Estimated by a model fitted to DFT

Crystal  Symmetry  System  Theory  Remark  Result
Hf0.5Zr0.5O2 in hafnia's polar orthorhombic form, with Hf and Zr in alternate (001) planes  -  nearest-neighbor pair of a F atom at an interstitial site and Ti at a Zr site  estimated HSE06  shallow levels aren't counted  distance of the 0/-1 level below the conduction band 4.34 eV
monoclinic HfO2  P21/c  one B atom in place of a host Hf atom and the Si_Hf substitutional defect on neighbouring sites  ML-HSE06  shallow levels aren't counted  charge transition level (+3/+2) below the conduction band minimum 5.6 eV
silicon  -  C substituting for Si immediately neighbouring interstitial Mn  ML-HSE06  shallow levels aren't counted  charge transition level (+1/0) below the conduction band minimum 0.3 eV
α-quartz SiO2  -  Fe_Si-N_O pair  estimated HSE06  shallow levels aren't counted  E_C − ε(0/-1) 4.45 eV